{"compound": "Ba2Mo6S11", "space_group": "Fdd2, No. 43", "system": "(010)-oriented surface, from the bulk band edges", "method": "ML-HSE06 hybrid DFT", "ionization energy [eV]": 4.55}
{"compound": "Ti2SeO5", "space_group": "P21/c, No. 14", "system": "(100)-oriented surface, from the bulk band edges", "method": "ML-r2SCAN+rVV10", "ionization energy [eV]": 6.48}
{"compound": "magnesium diselenite", "space_group": "C2/c, No. 15", "system": "(100)-oriented surface, from the bulk band edges", "method": "ML-HSE06 hybrid DFT", "ionization energy [eV]": 7.02}
{"compound": "Na4OCl2", "space_group": "I4/mmm", "system": "(210) surface, from the bulk band edges", "method": "ML-r2SCAN meta-GGA", "ionization energy [eV]": 3.93}
{"compound": "C16H16", "space_group": "P-4n2", "system": "(100) surface, from the bulk band edges", "method": "ML-r2SCAN meta-GGA", "ionization energy [eV]": 5.36}
{"compound": "BaH2P2O6·2H2O", "space_group": "C2221, No. 20", "system": "(110)-oriented surface, from the bulk band edges", "method": "ML-r2SCAN meta-GGA", "ionization energy [eV]": 7.10}
{"compound": "LuAgP2S6", "space_group": "P-31c, No. 163", "system": "(0001)-oriented surface, from the bulk band edges", "method": "ML-r2SCAN meta-GGA", "ionization energy [eV]": 6.32}
{"compound": "KCaBr2Cl", "space_group": "Cmcm, No. 63", "system": "(010)-oriented surface, from the bulk band edges", "method": "ML-HSE06 hybrid DFT", "ionization energy [eV]": 6.72}
{"compound": "Li2Sn3S7", "space_group": "P21/m", "system": "(102) surface, from the bulk band edges", "method": "ML-r2SCAN meta-GGA", "ionization energy [eV]": 6.46}
{"compound": "LaSb3S9", "space_group": "Cmcm, No. 63", "system": "(001)-oriented surface, from the bulk band edges", "method": "ML-HSE06 hybrid DFT", "ionization energy [eV]": 5.71}
{"compound": "NaMgFeF6", "space_group": "P321, No. 150", "system": "(10-10)-oriented surface, from the bulk band edges", "method": "ML-HSE06 hybrid DFT", "ionization energy [eV]": 10.15}
{"compound": "SrBaSn", "space_group": "Pnma", "system": "(112) surface, from the bulk band edges", "method": "ML-r2SCAN meta-GGA", "ionization energy [eV]": 2.71}
{"compound": "Lu3InO6", "space_group": "Cmc21, No. 36", "system": "(010)-oriented surface, from the bulk band edges", "method": "ML-HSE06 hybrid DFT", "ionization energy [eV]": 7.64}
{"compound": "CaMgZnP2", "space_group": "P3m1", "system": "(11-20) surface, from the bulk band edges", "method": "ML-r2SCAN meta-GGA", "ionization energy [eV]": 4.20}
{"compound": "RbSmP4O12", "space_group": "C2/c, No. 15", "system": "(11-1)-oriented surface, from the bulk band edges", "method": "ML-HSE06 hybrid DFT", "remark": "4f levels left out", "ionization energy [eV]": 8.92}
{"compound": "carbon dioxide", "space_group": "C2/c, No. 15", "system": "(100)-oriented surface, from the bulk band edges", "method": "ML-HSE06 hybrid DFT", "ionization energy [eV]": 9.97}
{"compound": "Pb3In(BO3)3", "space_group": "R-3, No. 148", "system": "(10-11)-oriented surface, from the bulk band edges", "method": "ML-HSE06 hybrid DFT", "ionization energy [eV]": 6.62}
{"compound": "LSO", "space_group": "P21/c, No. 14", "system": "(30-4)-oriented surface, from the bulk band edges", "method": "ML-r2SCAN+rVV10", "ionization energy [eV]": 7.08}
{"compound": "Na3Li2Nd5Ge5O20", "space_group": "P4/nmm, No. 129", "system": "(001)-oriented surface, from the bulk band edges", "method": "ML-HSE06 hybrid DFT", "remark": "4f levels left out", "ionization energy [eV]": 5.91}
{"compound": "MgIrF6", "space_group": "P312, No. 149", "system": "(0001)-oriented surface, from the bulk band edges", "method": "ML-r2SCAN meta-GGA", "ionization energy [eV]": 8.41}
{"compound": "SrCu3O4", "space_group": "Pm-3n, No. 223", "system": "(310)-oriented surface, from the bulk band edges", "method": "ML-r2SCAN meta-GGA", "ionization energy [eV]": 4.41}
{"compound": "Bi25O38", "space_group": "P1, No. 1", "system": "(001)-oriented surface, from the bulk band edges", "method": "ML-HSE06 hybrid DFT", "ionization energy [eV]": 5.26}
{"compound": "C12H8N6O2S", "space_group": "C2/c", "system": "(21-1) surface, from the bulk band edges", "method": "ML-r2SCAN meta-GGA", "ionization energy [eV]": 5.95}
{"compound": "HgCd3Se4", "space_group": "I-42m", "system": "(102) surface, from the bulk band edges", "method": "ML-r2SCAN+rVV10", "ionization energy [eV]": 5.85}
{"compound": "Sr3GeO5", "space_group": "P4/ncc, No. 130", "system": "(100)-oriented surface, from the bulk band edges", "method": "ML-HSE06 hybrid DFT", "ionization energy [eV]": 4.01}
{"compound": "Sr2SnF8", "space_group": "C2/m", "system": "(11-2) surface, from the bulk band edges", "method": "ML-HSE06 hybrid DFT", "ionization energy [eV]": 10.13}
{"compound": "Ni3V2O8(TeO3)", "space_group": "P-1, No. 2", "system": "(001)-oriented surface, from the bulk band edges", "method": "ML-r2SCAN+U", "ionization energy [eV]": 7.16}
{"compound": "CaPdF6", "space_group": "R-3, No. 148", "system": "(11-20)-oriented surface, from the bulk band edges", "method": "ML-HSE06 hybrid DFT", "ionization energy [eV]": 10.81}
{"compound": "YCaO2Br", "space_group": "Cmcm, No. 63", "system": "(100)-oriented surface, from the bulk band edges", "method": "ML-r2SCAN meta-GGA", "ionization energy [eV]": 5.80}
{"compound": "Be4TiN4", "space_group": "C2/c", "system": "(11-2) surface, from the bulk band edges", "method": "ML-r2SCAN meta-GGA", "ionization energy [eV]": 5.05}
{"compound": "Ag2MgSnO4", "space_group": "I-42m, No. 121", "system": "(102)-oriented surface, from the bulk band edges", "method": "ML-r2SCAN meta-GGA", "ionization energy [eV]": 5.83}
{"compound": "Ag2GeO3", "space_group": "Pnma", "system": "(010) surface, from the bulk band edges", "method": "ML-HSE06 hybrid DFT", "ionization energy [eV]": 6.60}